Machine-learning estimates for real and hypothetical materials:

We ran ML-r²SCAN on Pu2(HfN2)N2 (P-3m1) and found that its imaginary part of the dielectric constant due to interband transitions at 0.75 eV is 13.
When La2Au4InSi3 (No. 115) is calculated with ML-r²SCAN, the imaginary part of the dielectric constant due to interband transitions at 0.75 eV is 30.
When Ca15Zn12Pd4Au5 (No. 71) is calculated with ML-r²SCAN, the imaginary part of the dielectric constant due to interband transitions at 0.75 eV is 54.
When Ti2RuGe (No. 11) is calculated with ML-r²SCAN, the imaginary part of the dielectric constant due to interband transitions at 0.75 eV is 41.
When Sr5Zn4Hf (No. 123) is calculated with ML-r²SCAN, the imaginary part of the dielectric constant due to interband transitions at 0.75 eV is 47.
When Sr4Pd3Ge (No. 25) is calculated with ML-r²SCAN, the imaginary part of the dielectric constant due to interband transitions at 0.75 eV is 24.
We ran ML-r²SCAN on MgNb2SnRh4 (No. 187) and found that its imaginary part of the dielectric constant due to interband transitions at 0.75 eV is 37.
When Pd5SnSb2 (No. 115) is calculated with ML-r²SCAN, the imaginary part of the dielectric constant due to interband transitions at 0.75 eV is 50.
When Mg2Ti3Al9Zn4 (No. 6) is calculated with ML-r²SCAN, the imaginary part of the dielectric constant due to interband transitions at 0.75 eV is 49.
When Sc5Ti2MnGa3Ir6 (No. 21) is calculated with ML-r²SCAN, the imaginary part of the dielectric constant due to interband transitions at 0.75 eV is 37.
We ran ML-r²SCAN on Ca2Zn8As (No. 38) and found that its imaginary part of the dielectric constant due to interband transitions at 0.75 eV is 60.
When Hf2Ta4C3P3 (C2/c) is calculated with ML-r²SCAN, the imaginary part of the dielectric constant due to interband transitions at 0.75 eV is 38.
When Ca3Mg6Al2Fe6Ru3 (No. 62) is calculated with ML-r²SCAN, the imaginary part of the dielectric constant due to interband transitions at 0.75 eV is 46.
When MgZrGa5Sn (No. 123) is calculated with ML-r²SCAN, the imaginary part of the dielectric constant due to interband transitions at 0.75 eV is 78.
When Hf2MgSc7Cu2 (No. 12) is calculated with ML-r²SCAN, the imaginary part of the dielectric constant due to interband transitions at 0.75 eV is 49.
When CaPt7Sn2P2 (No. 139) is calculated with ML-r²SCAN, the imaginary part of the dielectric constant due to interband transitions at 0.75 eV is 46.
When IrGe2 (No. 14) is calculated with ML-r²SCAN, the imaginary part of the dielectric constant due to interband transitions at 0.75 eV is 30.
We ran ML-r²SCAN on Co4Sc3 (No. 139) and found that its imaginary part of the dielectric constant due to interband transitions at 0.75 eV is 33.
We ran ML-r²SCAN on SiSn2GeMo2 (No. 2) and found that its imaginary part of the dielectric constant due to interband transitions at 0.75 eV is 16.
We ran ML-r²SCAN on NbMnRuAl (No. 216) and found that its imaginary part of the dielectric constant due to interband transitions at 0.75 eV is 37.
We ran ML-r²SCAN on Cu6Pt (No. 63) and found that its imaginary part of the dielectric constant due to interband transitions at 0.75 eV is 46.
When Ta2ClSn (No. 123) is calculated with ML-r²SCAN, the imaginary part of the dielectric constant due to interband transitions at 0.75 eV is 18.
When NiLu3Si4 (No. 11) is calculated with ML-r²SCAN, the imaginary part of the dielectric constant due to interband transitions at 0.75 eV is 31.
When Sc2Ni9Ir (No. 187) is calculated with ML-r²SCAN, the imaginary part of the dielectric constant due to interband transitions at 0.75 eV is 71.